At the ML-r²SCAN level, Y₄GeBi in C2/c, monoclinic shows a predicted band gap of 0.0 eV.
At the ML-r²SCAN level, KMnO₄ in C2/c, monoclinic shows a predicted band gap of 2.0 eV.
At the ML-r²SCAN+U level, ThCr₃P₃O₁₄ in P1̄, triclinic shows a predicted band gap of 2.3 eV.
At the ML-r²SCAN level, Ga₆Zn in Amm2, orthorhombic shows a predicted band gap of 0.0 eV.
At the ML-r²SCAN level, Ca₂SnIrO₆ in R3̄, rhombohedral shows a predicted band gap of 0.1 eV.
According to ML-r²SCAN, In₂Ga₃N₅ in P6₃/mmc, hexagonal has a predicted band gap of 0.4 eV.
At the ML-r²SCAN+rVV10 level, Ba₃CsNi₂ in C2/m, monoclinic shows a predicted band gap of 0.0 eV.
According to ML-r²SCAN+U, Sr2GaSbO6 in I4/m has a predicted band gap of 2.2 eV.